triclinic Ir16Ge19B in P1, No. 1, Ir–B antisite pair, charge: 0
functional: ML-DFT (r2SCAN)
formation energy of a pair of neighbouring anti-site defects: 1.74 eV

monoclinic SrY6Si4C3 in Pm, No. 6, Si–Sr antisite pair, charge: 0
functional: ML-DFT (r2SCAN)
formation energy of a pair of neighbouring anti-site defects: 4.55 eV

IrO2 in P42/mnm, O and Ir on each other's sites, charge: 0
functional: ML-r2SCAN+U
formation energy of a pair of neighbouring anti-site defects: 8.11 eV

tetragonal SnPtO4 in I41md, No. 109, Pt–Sn antisite pair, charge: 0
functional: ML-DFT (r2SCAN)
formation energy of a pair of neighbouring anti-site defects: 0.03 eV

orthorhombic C2GeO5 in Cmc21, No. 36, C–Ge antisite pair, charge: 0
functional: ML-DFT (r2SCAN)
formation energy of a pair of neighbouring anti-site defects: 3.44 eV

hexagonal Hf4Ti8Ni2PdN6 in P-6m2, No. 187, Hf–N antisite pair, charge: 0
functional: ML-DFT (r2SCAN)
formation energy of a pair of neighbouring anti-site defects: 5.95 eV

orthorhombic Sc3Mn2Ga9 in Immm, No. 71, Ga–Mn antisite pair, charge: 0
functional: ML-DFT (r2SCAN)
formation energy of a pair of neighbouring anti-site defects: 0.92 eV

hexagonal Er5Si3 in P63/mcm, No. 193, Si–Er antisite pair, charge: 0
functional: ML-DFT (r2SCAN)
formation energy of a pair of neighbouring anti-site defects: 5.54 eV